Machine-learning estimates for known or invented materials (not simulated directly)

When Mn on In's site in InIr(BO3)2 (R-3) is calculated with ML-HSE (remark: further charges may be stable), the (0/-1) defect level above the top of the valence band is 1.26 eV.
When interstitial bismuth in orthorhombic Bi2SrBa2 (Cmc2_1, orthorhombic) is calculated with ML-HSE (remark: further charges may be stable), the (0/-1) defect level above the top of the valence band is 0.73 eV.
We ran ML-r2SCAN+rVV10 with HSE06 band edges on Se on Br's site in KInBr3 (P-3) (remark: further charges may be stable) and found that its (0/-1) defect level above the top of the valence band is 1.70 eV.
We ran ML-PBE0 on a fluorine dopant on an oxygen site in monoclinic ZrO2 (P2_1/c, monoclinic) (remark: further charges may be stable) and found that its (0/-1) defect level above the top of the valence band is 5.64 eV.
We ran ML-r2SCAN with HSE06 band edges on a copper-site vacancy in orthorhombic HgCu2GeS4 (Pmn2_1, orthorhombic) (remark: further charges may be stable) and found that its (0/-1) defect level above the top of the valence band is 0.03 eV.
We ran ML-r2SCAN with HSE06 band edges on a tellurium-site vacancy in trigonal AlInTeO6 (P321, trigonal) (remark: further charges may be stable) and found that its (0/-1) defect level above the top of the valence band is 2.30 eV.
We ran ML-HSE on Zr on H's site in KH2PO4 (Cc) (remark: further charges may be stable) and found that its (0/-1) defect level above the top of the valence band is 5.96 eV.
We ran ML-r2SCAN with HSE06 band edges on S on Rh's site in CaRh4S7 (Pmn21) (remark: further charges may be stable) and found that its (0/-1) defect level above the top of the valence band is 0.90 eV.
We ran ML-r2SCAN with HSE06 band edges on S on F's site in SrClF (P4/nmm) (remark: further charges may be stable) and found that its (0/-1) defect level above the top of the valence band is 3.18 eV.
We ran ML-r2SCAN with HSE06 band edges on S vacancy in Ag3Au5S4 (R-3m) (remark: further charges may be stable) and found that its (0/-1) defect level above the top of the valence band is 1.76 eV.
We ran ML-r2SCAN with HSE06 band edges on a tin dopant on a bismuth site in hexagonal Bi2Ge3O9 (P6_3/m, hexagonal) (remark: further charges may be stable) and found that its (0/-1) defect level above the top of the valence band is 2.19 eV.
When a cobalt dopant on a niobium site in cubic NbAu3Te4 (P-43m, cubic) is calculated with ML-HSE (remark: further charges may be stable), the (0/-1) defect level above the top of the valence band is 0.14 eV.
When a tin dopant on an arsenic site in zircon-type HoAsO4 is calculated with ML-r2SCAN with HSE06 band edges (remark: further charges may be stable; 4f levels left out), the (0/-1) defect level above the top of the valence band is 1.95 eV.
We ran ML-HSE on a nitrogen dopant on an antimony site in monoclinic La2Ba3Sb4 (C2/c, monoclinic) (remark: further charges may be stable) and found that its (0/-1) defect level above the top of the valence band is 0.78 eV.
When an aluminum-site vacancy in orthorhombic AlZn2SbSe2 (Imm2, orthorhombic) is calculated with ML-HSE (remark: further charges may be stable), the (0/-1) defect level above the top of the valence band is 0.61 eV.
We ran ML-HSE on a carbon dopant on a nitrogen site in tetragonal Al2ZnGeN4 (I-42m, tetragonal) (remark: further charges may be stable) and found that its (0/-1) defect level above the top of the valence band is 1.71 eV.
We ran ML-HSE on a fluorine dopant on a tellurium site in orthorhombic NaKTe (Pnma, orthorhombic) (remark: further charges may be stable) and found that its (0/-1) defect level above the top of the valence band is 2.90 eV.
When F on O's site in Sr3CaO4 (Cmmm) is calculated with ML-r2SCAN with HSE06 band edges (remark: further charges may be stable), the (0/-1) defect level above the top of the valence band is 5.07 eV.
We ran ML-DD-RSH-CAM on a tin-on-molybdenum antisite defect in monoclinic MoSnO5 (P2_1/c, monoclinic) (remark: further charges may be stable) and found that its (0/-1) defect level above the top of the valence band is 2.33 eV.
When Li on Be's site in BeGeN2 (I-42d) is calculated with ML-DD-RSH-CAM (remark: further charges may be stable), the (0/-1) defect level above the top of the valence band is 1.03 eV.
We ran ML-r2SCAN with HSE06 band edges on a carbon dopant on a nitrogen site in monoclinic BaN6 (P2_1/m, monoclinic) (remark: further charges may be stable) and found that its (0/-1) defect level above the top of the valence band is 1.80 eV.
We ran ML-HSE on a magnesium dopant on a gallium site in cubic Ga3BSb4 (P-43m, cubic) (remark: further charges may be stable) and found that its (0/-1) defect level above the top of the valence band is 0.00 eV.
When a carbon dopant on a nitrogen site in cubic AlN (Fm-3m, cubic) is calculated with ML-HSE (remark: further charges may be stable), the (0/-1) defect level above the top of the valence band is 0.81 eV.
When a fluorine dopant on an oxygen site in monoclinic Cs2C2O4 (P2_1/c, monoclinic) is calculated with ML-r2SCAN with HSE06 band edges (remark: further charges may be stable), the (0/-1) defect level above the top of the valence band is 3.65 eV.
We ran ML-r2SCAN+rVV10 with HSE06 band edges on a selenium-on-cadmium antisite defect in rhombohedral ordered CdSe0.25S0.75 (R3m, rhombohedral) (remark: further charges may be stable) and found that its (0/-1) defect level above the top of the valence band is 1.56 eV.
We ran ML-r2SCAN with HSE06 band edges on a silver-on-gallium antisite defect in trigonal GaAg2BO4 (P-3m1, trigonal) (remark: further charges may be stable) and found that its (0/-1) defect level above the top of the valence band is 1.72 eV.
When a nitrogen dopant on an oxygen site in orthorhombic BiBaO2Br (Cmcm, orthorhombic) is calculated with ML-HSE (remark: further charges may be stable), the (0/-1) defect level above the top of the valence band is 1.56 eV.
We ran ML-DD-RSH-CAM on Sb vacancy in ZnZrSb2O8 (P2) (remark: further charges may be stable) and found that its (0/-1) defect level above the top of the valence band is 2.98 eV.
We ran ML-r2SCAN+rVV10 with HSE06 band edges on a silver-on-sulfur antisite defect in monoclinic AgYSrS3 (P2_1/m, monoclinic) (remark: further charges may be stable) and found that its (0/-1) defect level above the top of the valence band is 1.56 eV.
We ran ML-HSE on Pd on Mg's site in MgPdPo2O6 (Cmmm) (remark: further charges may be stable) and found that its (0/-1) defect level above the top of the valence band is 1.44 eV.
When Tl vacancy in TlBiZr2Se6 (R-3) is calculated with ML-DD-RSH-CAM (remark: further charges may be stable), the (0/-1) defect level above the top of the valence band is 0.00 eV.
We ran ML-HSE on Sb on Se's site in ScSbSe3 (R3m) (remark: further charges may be stable) and found that its (0/-1) defect level above the top of the valence band is 0.00 eV.